Machine-learning estimates for materials that may not exist:

| Crystal | Functional | Remark | Unrelaxed work of separation [J/m²] |
|---|---|---|---|
| Ti3Tc/a-Al2O3 gate stack | ML-r2SCAN | a learned potential made the glass | 3.58 |
| crystalline Ru3Sc/a-Al2O3 gate stack | ML-r2SCAN | a learned potential made the glass | 3.40 |